A fitted model's guesses for real and hypothetical materials:

[ML-r²SCAN+rVV10] C5H5Se5O in No. 14: electron effective mass m* = 2.32 m_e
[ML-HSE06+SOC] In8SbP7 in P3m1: electron effective mass m* = 0.080 m_e
[ML-r2SCAN meta-GGA] CaMg(TeO3)2 in C2/c: electron effective mass m* = 1.93 m_e
[ML-r²SCAN+U] BaOsF6 in No. 4: electron effective mass m* = 35 m_e
[ML-r²SCAN+rVV10] Sb2AtBrF4 in No. 4: electron effective mass m* = 0.95 m_e
[ML-r²SCAN+rVV10] SrYbI4 in P2/m: electron effective mass m* = 0.59 m_e
[ML-r²SCAN+rVV10] ordered Cs1.5Na0.5Sb in No. 15: electron effective mass m* = 0.53 m_e
[ML-r²SCAN+U] Rb3OF5 in No. 31: electron effective mass m* = 16.9 m_e
[ML-r2SCAN meta-GGA] KGaP4N12 in C2/c: electron effective mass m* = 1.85 m_e
[ML-r2SCAN meta-GGA] LiPtRhO4 in No. 91: electron effective mass m* = 1.32 m_e
[ML-r²SCAN+U+rVV10] Cu2SnBr8 in C2/m: electron effective mass m* = 1.90 m_e
[ML-r2SCAN meta-GGA] AgMgRhF6 in No. 7: electron effective mass m* = 5.7 m_e
[ML-r²SCAN+rVV10] cesium hexabromotantalate(V) (CsTaBr6) in No. 216: electron effective mass m* = 1.79 m_e
[ML-r2SCAN meta-GGA] Mg2Ti3Se8 in No. 12: electron effective mass m* = 0.83 m_e
[ML-HSE06 with spin-orbit coupling where it matters] ErTa3O9 in P21/m, carriers: electrons: electron effective mass m* = 1.06 m_e
[ML-r2SCAN meta-GGA] CrCoAgPdO7 in No. 14: electron effective mass m* = 2.9 m_e